Estimates for ideal, clean interfaces

Task: estimate the estimated r2SCAN+rVV10 result for the NiGe(001)/YRh2(100) interface.
Answer: work of separation 3.7 J/m²

Task: estimate the estimated r2SCAN+rVV10 result for the cubic CuI(110)/B6As(10-11) interface.
Answer: work of separation 1.3 J/m²